# Properties predicted by machine learning (not first-principles results)

A neutral O vacancy in Li3GdV2O8 (P1) (O-rich) was studied in ML-r2SCAN, where its formation energy equals 5.0 eV.
Within ML-r2SCAN, a neutral vacant C site in Tl$_5$C$_3$N (P6$_3$mc) (C-rich chemical potentials) is found to have a formation energy of 2.1 eV.
A neutral V vacancy in NiRhVS4 (Imma) (V-rich) was studied in ML-r2SCAN, where its formation energy equals 4.3 eV.
A neutral vacant N site in V$_{10}$Mo$_6$N$_{15}$ (P4/mmm) (N-rich chemical potentials) was studied in ML-r2SCAN, where its formation energy equals 0.7 eV.
Within ML-r2SCAN, a neutral vacant Ru site in Al$_5$RuO$_9$ (P321) (Ru-rich chemical potentials) is found to have a formation energy of 2.2 eV.
A neutral vacant Ru site in ZnRu$_6$O$_{12}$ (P4/n) (Ru-rich chemical potentials) was studied in ML-r2SCAN, where its formation energy equals 1.9 eV.
A neutral vacant Se site in ordered BaCa$_2$Mg$_{0.25}$Cd$_{0.75}$Se$_4$ (C2/m) (Se-rich chemical potentials) was studied in ML-r²SCAN+rVV10, where its formation energy equals 3.5 eV.
A neutral vacant Ni site in L21 Ni$_2$ZrSn (Ni-rich chemical potentials) was studied in ML-r2SCAN, where its formation energy equals 0.2 eV.